# Approximate values from a learned model for real and hypothetical materials (not simulated directly)

β-AlGaO₃/β-Al₀.₅In₀.₅GaO₃, strained to β-AlIn₀.₂₅Ga₀.₇₅O₃ (001)
functional: an ML model of a dielectric-dependent hybrid with spin–orbit coupling
remark: this method failed a lab check
barrier height for electrons going from β-AlGaO₃ to β-Al₀.₅In₀.₅GaO₃: -0.98 eV